ML estimates for materials that may not exist:

compound, method, remark, density [g/cm³]
amorphous Ti53Si47 oxide, ML-r2SCAN+rVV10, a learned potential made the glass, 2.93
non-crystalline Y0.66Hf0.34O1.26N0.28, ML-r2SCAN+rVV10, a learned potential made the glass, 6.63